README: all listed values are machine-learned estimates of what the stated method would give and should not be cited as calculations or measurements. Some random noise has been added.

System: an extra Fe atom between lattice sites bound to a monovacancy with four Be substituted in its first shell in Si; functional: ML-estimated HSE06; attachment energy (one extra neutral interstitial joining a neutral cluster, positive if bound): 2.0 eV.
This section concerns one Mo atom in an interstitial position at the interface of Si(001) with an overlayer of Lu (remark: an idealized interface), whose interfacial dopant segregation energy in ML-estimated r2SCAN is about -3.00 eV.
Applied to an interstitial Hf atom immediately neighbouring Ag at a site normally held by Ge in SiGe, ordered as zinc blende (the real alloy is random) (remark: all defects neutral), ML-estimated HSE06 gives the binding energy as 2.5 eV.
We report the ML-estimated r2SCAN relaxed separation work for the Co(0001)/α-cristobalite-type SiO2(101) interface after the addition of 4.9e14 atoms/cm² of Cr (remark: not checked against measurements) as 0.7 J/m².
For the Sc(0001)/ζ-Fe2N-type W2C(111) interface after the addition of a sheet density of 1.1e15 O atoms per cm² (remark: not checked against measurements), we find the ML-estimated r2SCAN work of separation after relaxation to be 2.1 J/m2.
ML-estimated HSE06 predicts the incremental interstitial binding energy for an interstitial Ta atom added to a single CV defect in Si (Fd-3m) (remark: all defects neutral) to be about 4.0 eV.
If ML-estimated HSE06 is used for SiGe, ordered as zinc blende (the real alloy is random) with an extra S atom between lattice sites sitting right next to Zr at an interstitial site, the resulting complex binding energy (sum of the two neutral formation energies minus that of the neutral pair) is 1.56 eV.
Density functional theory with ML-estimated HSE06 puts the binding energy for Co at a site normally held by Ge and the Li-on-Si substitution on neighbouring sites in SiGe, ordered as zinc blende (the real alloy is random) (remark: all defects neutral) at 0.9 eV.
Evaluating the relaxed work of separation (impurity left on the energetically preferred surface) for the La(111)/TaB(111) (CrB structure) interface after the addition of 1.14 ML of Cl (remark: not checked against measurements) with ML-estimated r2SCAN gives 1.54 J/m2.
For an interface holding F at 1/3 monolayer coverage between Ga(010) and rutile-type TiO2(110) (remark: this method failed a lab check: a work of adhesion's change between two substrates), the ML-estimated r2SCAN+rVV10 relaxed separation work (lower of the values for leaving the impurity on the film or on the substrate) is 1.3 J/m2.
For Na at an interstitial site and Cl occupying one S site on neighbouring sites in bulk 2H-WS2, ML-estimated HSE06 gives the defect binding energy (pair and separate parts all uncharged, positive means bound) as about 0.39 eV.
Within the ML-estimated r2SCAN approximation, the work of separation for SnO2(101) (rutile structure) covered first with 2/3 ML of Cl and then with Cu(111) (remark: not checked against measurements) takes the value about 0.3 J/m2.
